Calculated results with some random noise added

approximate HSE06 predicts that C substituting for O directly beside a single Ti atom replacing Hf in polar orthorhombic HfO2 (remark: the host may rearrange around C_O–Ti_Hf(+4)) has a distance of the +4/+2 level below the conduction band of 3.28 eV.